Machine-learning estimates, not calculations

Compound; Method; Remark; W_sep [J/m2]
TaSi2(0001) [P6422] on a TiAl(001) [P4/mmm] substrate; estimated r²SCAN+rVV10; -; 4.93
RbNdS2(10-14) [R-3m] on a Nd2S3(101) [Pnma] substrate; estimated r²SCAN+rVV10; -; 0.82
Fm-3m InTe(100) on P6322 Ni3N(10-11); estimated r²SCAN+rVV10; -; 2.51
Cu6Sn5(001) [C2/c] on a FeS2(100) [Pa-3] substrate; estimated r²SCAN+rVV10; this method failed a lab check: work of separation; 1.09
Immm Sr2PdO3(001) on R-3c InF3(10-14); estimated r²SCAN+rVV10; -; 1.33
interface between RuAl(110) and KBr(001); estimated r²SCAN+rVV10; this method failed a lab check: a work of adhesion's change between two substrates; 0.48
RuGe(100) [P213] on a BaGeF6(01-12) [R-3m] substrate; estimated r²SCAN+rVV10; -; 0.57
Cu2S(100) [P43212] on a ZnGeAs2(110) [I-42d] substrate; estimated r²SCAN+rVV10; -; 0.6
Ir(100) [Fm-3m] on a Rb2S3(110) [Cmc21] substrate; estimated r²SCAN+rVV10; this method failed a lab check: work of separation; 1.65
Fm-3m CoSi2(111) on Fm-3m LaTe(100); estimated r²SCAN+rVV10; -; 1.84
P63/mmc Cd(0001) on Fm-3m Au(111); estimated r²SCAN+rVV10; -; 1.78
InGaSb2(100) [P-4m2] [zincblende (110)] on a HfSe2(0001) [P-3m1] substrate; estimated r²SCAN+rVV10; -; 0.24